Caption: Ti0.65Ta0.11V0.204Fe0.036C unit cell. ML-estimated Young modulus: 467 GPa.

Caption: Be2.99Y0.01Sb2 unit cell. ML-estimated Young modulus: 155 GPa.